Q: What does ML-HSE06, on the structure from r2SCAN give for gadolinium aluminate (GdAlO3) (space group P6_3/mmc, #194)?
A: The optical dielectric constant ε∞ calculated with HSE06 is 3.60.

Q: What does ML-DFT-r2SCAN give for La3AuGe (space group P-1)?
A: The predicted energy band gap is 0.00 eV.